# Estimates from a network trained on simulations for possibly hypothetical materials

Formula & Symmetry & Theory & Speed of sound (longitudinal) [km s⁻¹] \\
\hline
tetragonal RhPd2Ga2 & I4/mmm & ML-DFT (r2SCAN) & 4.9 \\
ScRb6F12 & P1 & ML-DFT (r2SCAN) & 3.5 \\
Zr3V2Sb(PO4)6 & R32 & ML-r2SCAN+U & 7.1 \\
Nb6CoRu5 & Immm & ML-DFT (r2SCAN) & 5.8 \\
orthorhombic W3C & Pmmn & ML-DFT (r2SCAN) & 5.7 \\
monoclinic Ba6P3As & P21/c & ML-r2SCAN+rVV10 & 3.1 \\
TiIr4In3 & I4/mmm & ML-DFT (r2SCAN) & 4.6 \\
monoclinic La7Ti7Al2N9 & P2 & ML-DFT (r2SCAN) & 5.9 \\
orthorhombic TlBaO3 & Imma & ML-DFT (r2SCAN) & 4.2 \\
tetragonal Y3Rh2Au & P4/mmm & ML-DFT (r2SCAN) & 4.1 \\
CrVSe4 & C2/m & ML-r2SCAN+rVV10 & 3.5 \\
tetragonal MgCu4TiO(PO4)4 & P4212 & ML-DFT (r2SCAN) & 6.4 \\
orthorhombic FePt5Al6 & Immm & ML-DFT (r2SCAN) & 4.8 \\
rhombohedral Sc4RhZn2Ge & R3m & ML-DFT (r2SCAN) & 5.2 \\
hexagonal Sc3RhMg2Ir3 & P-62m & ML-DFT (r2SCAN) & 4.7 \\
rhombohedral Sr2Al3Sb & R-3m & ML-DFT (r2SCAN) & 4.8 \\
monoclinic Pd3SbS5 & C2/c & ML-DFT (r2SCAN) & 4.6 \\
tetragonal Mg4ScS5 & I4/mmm & ML-r2SCAN+rVV10 & 7.4 \\
orthorhombic Na2ZnZrO4 & Pmn21 & ML-DFT (r2SCAN) & 5.2 \\
Ba4Sc2Cu5FeO14 & Cmmm & ML-r2SCAN+U & 5.9 \\
trigonal SrCaAg2Sb2 & P-3m1 & ML-DFT (r2SCAN) & 3.8 \\
tetragonal Hf3TaRu2 & P4/mmm & ML-DFT (r2SCAN) & 4.6 \\
orthorhombic Cs2BaOCl5 & Cmcm & ML-r2SCAN+rVV10 & 2.9 \\
trigonal CdBiP & P3m1 & ML-r2SCAN+rVV10 & 3.1 \\